* silver indium disulfide(110) surface [I-42d], from the bulk band edges: ML-HSE ionisation energy 6.4 eV
* HgCdP4(101) surface [Pc], from the bulk band edges: ML-r²SCAN ionisation energy 5.0 eV
* EuHBr [P4/nmm], (001) surface, from the bulk band edges: ML-r²SCAN ionisation energy 3.6 eV
* Bi3AcSe6 [P21/m], (10-1) surface, from the bulk band edges: ML-HSE ionisation energy 5.3 eV
* Co2(TeO3)F2(001) surface [Pnma], from the bulk band edges: ML-HSE ionisation energy 6.4 eV
* RaMnAsF [P4/nmm], (001) surface, from the bulk band edges: ML-HSE ionisation energy 2.7 eV
* Bi6CaO8(SO4)2(100) surface [C2], from the bulk band edges: ML-r²SCAN ionisation energy 6.0 eV
* Ca4Ta3Ga3Cu8O24(101) surface [Cc], from the bulk band edges: ML-HSE ionisation energy 6.8 eV
* Ba2MgSeO6(111) surface [Fm-3m], from the bulk band edges: ML-HSE ionisation energy 4.7 eV
* LaTiSbO6(11-20) surface [P312], from the bulk band edges: ML-r²SCAN ionisation energy 7.6 eV
* Rb6Ac3DyAu2S8(010) surface [F222], from the bulk band edges: ML-r²SCAN (remark: 4f levels left out) ionisation energy 3.7 eV
* Sr2CrSbO6 [P21/c], (101) surface, from the bulk band edges: ML-HSE ionisation energy 4.9 eV
* β-Zn(OH)Cl(001) surface, from the bulk band edges: ML-HSE ionisation energy 8.2 eV
* Bi6IrO12 [R-3], (11-20) surface, from the bulk band edges: ML-HSE ionisation energy 5.1 eV
* NaP3(510) surface [C2221], from the bulk band edges: ML-HSE ionisation energy 4.9 eV
* SrBi2O4(010) surface [Pbcn], from the bulk band edges: ML-r²SCAN ionisation energy 5.2 eV
* BiCuS2 [Pnma], (100) surface, from the bulk band edges: ML-HSE ionisation energy 4.9 eV
* K4UO5 [I4/m], (321) surface, from the bulk band edges: ML-r²SCAN ionisation energy 3.9 eV
* CuPbVO4(111) surface [Cmcm], from the bulk band edges: ML-HSE ionisation energy 6.0 eV
* Cu3SiO5 [P4/ncc], (001) surface, from the bulk band edges: ML-r²SCAN ionisation energy 6.2 eV
* RaSnF4(001) surface [P4/nmm], from the bulk band edges: ML-HSE ionisation energy 6.2 eV
* Ge(SO3)2 [P21/c], (100) surface, from the bulk band edges: ML-HSE ionisation energy 9.8 eV
* Y2CrSe6(100) surface [C2/c], from the bulk band edges: ML-HSE ionisation energy 5.8 eV
* InPS4 [I-4], (100) surface, from the bulk band edges: ML-HSE ionisation energy 7.2 eV